# Learned estimates of DFT results for real and hypothetical materials

ML-r²SCAN+rVV10 with HSE06 band edges predicts that a Sb vacancy in Sr₆Sb₂AsP [P2₁/c] (remark: further charges may be stable) has a transition level above valence band (+1/0) of 1.49 eV.

ML-r²SCAN with HSE06 band edges predicts that N on Zn's site in Zn2InAsN4 [I-42m] (remark: further charges may be stable) has a transition level above valence band (+1/0) of 1.52 eV.

ML-hybrid DFT (HSE06) predicts that a C vacancy in TmScGa₆C₆ [P3] (remark: further charges may be stable; 4f levels left out) has a transition level above valence band (+1/0) of 0.80 eV.

ML-hybrid DFT (HSE06) predicts that a substitutional Mo impurity at the Ca site in Ca₂TiSnSi₂O₁₀ [P-1] (remark: further charges may be stable) has a transition level above valence band (+1/0) of 4.09 eV.